{"formula": "hexagonal Zr5Si3(0001) contact on monoclinic As2Se3(010)", "xc": "ML-r²SCAN+rVV10 with HSE06 band edges", "remark": "this method failed a lab check", "φBn [eV]": 1.20}
{"formula": "diarsenic pentoxide", "sg": "No. 64", "xc": "ML-r²SCAN", "K0 [GPa]": 120}
{"formula": "Zr2TiB2", "sg": "No. 139", "xc": "ML-r²SCAN", "plasma frequency [eV]": 4.02}
{"formula": "NbTaHf5N4O2", "sg": "No. 156", "xc": "ML-r²SCAN", "room-temperature resistivity [μΩ·cm]": 47}
{"formula": "Pt3Ru4Fe3Lu2", "sg": "No. 71", "xc": "ML-r²SCAN", "enthalpy of formation [eV atom⁻¹]": -0.39}
{"formula": "Nb11Tb7P3N15", "sg": "No. 6", "case": "(001) facet", "xc": "ML-RPBE", "*OH adsorption energy ΔE from RPBE [eV]": -1.34}
{"formula": "aluminum metaborate", "sg": "No. 194", "xc": "ML-HSE06", "ε∞": 2.36}
{"formula": "manganese tellurite", "sg": "No. 11", "xc": "ML-HSE06, on the structure from r²SCAN+rVV10", "optical dielectric constant ε∞ calculated with HSE06": 4.23}